Estimates, from a fitted model

compound | ML-estimated highest phonon frequency [THz]
RbZnP: 9.62
La2CdTi0.02Sn0.98O6: 19.5
ordered In0.75Ga1.25O3: 21.7
Li2Ni3GdO8: 19.6
AgBr0.4Cl0.6: 3.80
YTeHO5: 50.2
SrDyCuO3: 19.3
Rb2HgBr4: 5.70
Sr2Te9O20: 22.8
Na13GaCo2S10: 11.0
RbRhV2S7: 14.8
Ca2ClNaO6: 29.4
La6Zn4O13: 18.6
InBr3O9: 26.1